Predictions of a model fitted to DFT for possibly hypothetical materials (not simulated directly):

| Compound | Theory | Interface energy [J/m²] |
|---|---|---|
| Mo3Si on AlAs(110) | ML-r2SCAN meta-GGA | 1.7 |
| TiZn3/GaAs(110) stack | ML-r2SCAN meta-GGA | 0.6 |
| ErAs on AlN(000-1) | ML-r2SCAN meta-GGA | 2.1 |
| YIn3/InGaAs2(001) stack | ML-r2SCAN meta-GGA | 0.1 |
| CaAg on AlGaN2(0001) | ML-r2SCAN meta-GGA | 0.9 |
| RhTe2/SiGe(110) stack | ML-r2SCAN meta-GGA | 0.5 |
| Hf2Ga on β-Ga2O3(100) | ML-r2SCAN meta-GGA | -2.7 |
| Nb3Os/H-terminated diamond(110) stack | ML-r2SCAN meta-GGA | 1.8 |
| TiAl3/H-terminated diamond(001) stack | ML-r2SCAN meta-GGA | 1.9 |
| PtGe/β-Ga2O3(010) stack | ML-r2SCAN meta-GGA | 1.5 |
| CoSi/AlGaSb2(110) stack | ML-r2SCAN meta-GGA | 1.5 |
| LaPt5 on AlN(10-10) | ML-r2SCAN meta-GGA | 1.6 |